Estimates for ideal, clean interfaces

Compound	Functional	Interface separation energy [J/m^2]
P63/mmc SrAgP(10-10) on Fm-3m PbS(100)	ML-predicted r2SCAN+rVV10	0.92